About these data: all values are estimated by a machine-learned model of the named method and are neither calculated nor measured. Some random noise has been added.

The estimated hybrid DFT (HSE06) prediction for the complex binding energy (neutral defects, > 0 is attractive) of the Au-Zr pair (Au_Si–Zr_Si) in Si is 1.1 eV.
Estimated hybrid DFT (HSE06) predicts the E$_{bind}$ (neutral pair from neutral constituents, energy cost of separating the pair) for the Cu$_{\mathrm{Si}}$–P$_{\mathrm{Si}}$ pair in zincblende Si$_{0.5}$Ge$_{0.5}$ (No. 216, alloy in an ordered configuration) to be 1.3 eV.
The entry for a substitutional boron dopant next to a substitutional chlorine dopant in elemental silicon records the estimated hybrid DFT (HSE06) binding energy Eb for neutral defects (positive means attraction) as 1.48 eV.
The estimated hybrid DFT (HSE06) result for the binding energy for neutral defects (positive = bound) of a pair made of interstitial Sc and interstitial Zn (Sc_{i}–Zn_{i}) in zinc-blende SiGe (F-43m, No. 216, ordered alloy structure) is about 1.32 eV.
The estimated hybrid DFT (HSE06) data give the binding energy for neutral defects (energy cost of separating the pair) for Br on Si's site next to Ga on Si's site in diamond cubic Si (Fd-3m) as 2.36 eV.
Estimated hybrid DFT (HSE06) predicts the binding energy (positive if they attract) (between neutral defects) for an Al$_\text{Si}$-C$_\text{Si}$ pair in Si to be 1.00 eV.
